{"formula": "orthorhombic Mn14Ca3Ge9O49", "sg": "Immm, no. 71", "xc": "ML-r²SCAN", "energy of formation [eV per atom]": -2.04}
{"formula": "(10-10)-oriented hexagonal Ga3Y10Te3 surface", "sg": "P-62m, no. 189", "xc": "ML-r²SCAN", "work function [eV]": 3.50}
{"formula": "germanium(100) covered by ZrNi3", "xc": "ML-r²SCAN with HSE06 band edges", "remark": "this method failed a lab check", "electron barrier [eV]": 0.43}
{"formula": "Sc4MgRh2Ag", "sg": "R-3m", "xc": "ML-r²SCAN", "predicted band gap [eV]": 0.00}
{"formula": "tetragonal dizinc titanate", "case": "temp. 300 K", "xc": "ML-r²SCAN", "isotopically pure lattice thermal conductivity [W/(m K)]": 5.4}
{"formula": "(10-12)-oriented hexagonal GaHfAg2 surface", "sg": "P63/mmc, no. 194", "xc": "ML-r²SCAN", "work function [eV]": 4.20}
{"formula": "(110)-oriented åkermanite-type MnBa2Ge2O7 surface", "case": "from the bulk band edges", "xc": "ML-HSE", "ionization potential [eV]": 5.21}
{"formula": "In0.375Al0.375Ga0.25As/In0.875Al0.125As0.875P0.125 heterojunction on a (001) GaP0.3125Sb0.6875 substrate", "xc": "ML-HSE06 + SOC", "remark": "this method failed a lab check", "hole barrier from the first layer into the second [eV]": -0.10}